tetragonal LiNa2CN2 (P4/nmm), (112) slab by ML-r2SCAN+rVV10 → work function 2.26 eV
triclinic C26H34O8 (P1) by ML-r2SCAN meta-GGA → electronic permittivity by r2SCAN 2.61
trigonal CuPt4Pd7 (P-3m1) by ML-r2SCAN meta-GGA → plasma frequency 6.13 eV
rhombohedral CdCaTe2 (R-3m), La_Ca center by ML-r2SCAN+rVV10 with HSE06 band edges (remark: further charges may be stable) → transition level above valence band (+1/0) 1.57 eV